amorphous Si52Ta48 oxide / ML-r2SCAN with HSE06's shift (remark: a learned potential made the glass; this method failed a lab check) / predicted Tauc gap: 5.10 eV